compound & method & remark & n-type barrier height [eV] \\
\hline
rhombohedral LaAlO$_3$(0001) covered by Mo$_2$C(010) & ML-r2SCAN+rVV10 with HSE06 band edges & this method failed a lab check & 1.07 \\
P-3m1 Ag2F(10-10) on F-43m AlP(110) & ML-r2SCAN+rVV10 with HSE06 band edges & this method failed a lab check & 1.35 \\
ZrGeTe$_4$(010) covered by Ag$_2$F(01-11) & ML-r2SCAN+rVV10 with HSE06 band edges & this method failed a lab check & 0.33 \\
CaGe$_2$O$_5$(010) covered by K(110) & ML-r2SCAN+rVV10 with HSE06 band edges & this method failed a lab check & 0.42 \\
monoclinic HfO$_2$(10-1) covered by IrGe(001) & ML-r2SCAN+rVV10 with HSE06 band edges & this method failed a lab check & 2.17 \\
LuVO$_4$(100) covered by V$_2$AlC(0001) & ML-r2SCAN+rVV10 with HSE06 band edges & this method failed a lab check & 0.46 \\
AlGaN$_2$(010) [wurtzite (10-10)] covered by NbAs(001) & ML-r2SCAN+rVV10 with HSE06 band edges & this method failed a lab check & 1.88 \\
rhombohedral Ga$_2$O$_3$(01-12) covered by Cu(100) & ML-r2SCAN+rVV10 with HSE06 band edges & this method failed a lab check & 1.20 \\
Pm-3m PdCu3(100) on Pbcm PbO(100) & ML-r2SCAN+rVV10 with HSE06 band edges & this method failed a lab check & 0.78 \\
SrMg$_2$As$_2$(0001) covered by Cr(110) & ML-r2SCAN+rVV10 with HSE06 band edges & this method failed a lab check & 0.30 \\
Sr$_2$Ge(001) covered by PdAs$_2$(111) & ML-r2SCAN+rVV10 with HSE06 band edges & this method failed a lab check & 0.58 \\
Pm-3m ScAl3(100) on P4mm PbTiO3(100) & ML-r2SCAN+rVV10 with HSE06 band edges & this method failed a lab check & 0.25 \\
NaInS$_2$(10-14) covered by Pt$_3$Si(10-1) & ML-r2SCAN+rVV10 with HSE06 band edges & this method failed a lab check & 0.76 \\
AgBr(100) covered by TaC(100) & ML-r2SCAN+rVV10 with HSE06 band edges & this method failed a lab check & 0.40 \\
LiNbO$_3$(11-20) covered by LaB$_6$(111), lattice match 2 & ML-r2SCAN+rVV10 with HSE06 band edges & this method failed a lab check & 0.59 \\
P-6m2 MoC(10-10) on I-42m Cu2ZnSiTe4(103) & ML-r2SCAN+rVV10 with HSE06 band edges & this method failed a lab check & 0.57 \\